crystal & symmetry & case & method & ΔE_f [eV] \\
\hline
IrYO3 & No. 62 & neutral yttrium vacancy defect (Vac_Y), μ_Y at the Y-rich limit & ML-DFT-r2SCAN & 8.4 \\
SnGaAl4 & No. 51 & neutral aluminum vacancy defect (Vac_Al), μ_Al at the Al-rich limit & ML-r²SCAN+rVV10 & 0.2 \\
cubic Mn7SrO12 & - & neutral manganese vacancy defect (Vac_Mn), μ_Mn at the Mn-rich limit & ML-r²SCAN+U & 5.0 \\
SnZrSe3 & No. 62 & neutral tin vacancy defect (Vac_Sn), μ_Sn at the Sn-rich limit & ML-r²SCAN+rVV10 & 2.2 \\